Estimates, from a fitted model

Columns: ML-estimated band gap [electronvolts]; ML-estimated Debye temperature θ_D [K]
LiTePO5, 4.57 383
RbSnSbO5, 3.42 383
Si0.96Ge0.04, 1.07 598
Li1.4H0.6IrBr6, 1.23 126
CsYbO2, 4.24 273
Al0.99Ga0.01AgO2, 3.21 467
Eu3Ag2Sn2Te8, 0.91 151
La0.34Bi1.66O3, 2.65 257
MgDyCsTe3, 2.08 149
La0.1Ce1.9W3O12, 3.02 304
In3AsP2, 1.06 280
Y3Cd9Re3As9P4, 0.66 235
Tl3V9(TeO8)4, 2.32 293
Na2MnSi2S6, 2.98 281
RbSrClO4, 6.73 270
SnMgSe4Pb, 1.09 197
In1.9K0.1S2.9, 2.18 240
Tl4PbSe2.85S0.15, 0.43 124
ZrBr2.4225Cl0.8075, 1.20 148
Cl6NaRb2V, 2.60 207
Li0.25Tl1.75S, 1.14 113
CaTe0.05S0.95, 4.33 420
La0.8Y0.2H3, 2.08 415
Ga4Sb3S10, 2.15 229